Output of a DFT surrogate for possibly hypothetical materials (not calculations):

When Sc3Rh2IrGe3 [P-62m] is calculated with ML-DFT (r2SCAN), the imaginary part of the dielectric constant due to interband transitions at 1 eV is 19.0.